ML estimates (not first-principles results):

ML-r2SCAN with HSE06's shift run on Sb-Te-P glass (22 at.% Te and 7 at.% P, balance Sb) (remark: a learned potential made the glass; this method failed a lab check) finished: estimated Tauc gap = 0.27 eV